Rough figures, taken from calculations and perturbed at random

monoclinic hafnium(IV) oxide (P2₁/c), strontium-for-hafnium substitution adjacent to a fluorine-for-oxygen substitution by approximate HSE06 (remark: the host may rearrange around F_O–Sr_Hf(+1); the host may rearrange around Sr_Hf(0)) → pairing energy ((F_O–Sr_Hf)[+1] from F_O[+1] + Sr_Hf[0], isolated defects minus complex) 0.54 eV
wurtzite GaN (P63mc), In on Ga's site next to interstitial N by approximate HSE06 → (+1/0) thermodynamic transition level above the valence band edge 1.37 eV